Sc3Te (space group No. 223), (111) facet; ML-RPBE; N adsorption energy (RPBE) -3.19 eV
Pb5Pd6Sn5Ca4 (space group No. 6); ML-r²SCAN; predicted band gap E_g 0.00 eV